| formula | symmetry | theory | remark | minimum lattice thermal conductivity [W/(m·K)] |
|---|---|---|---|---|
| CeNiSn | Pnma | ML-r2SCAN | probably metallic, and in good metals electrons carry most of the heat | 0.564 |
| Ti3BaPt2In2Al | Amm2 | ML-r2SCAN | probably metallic, and in good metals electrons carry most of the heat | 0.643 |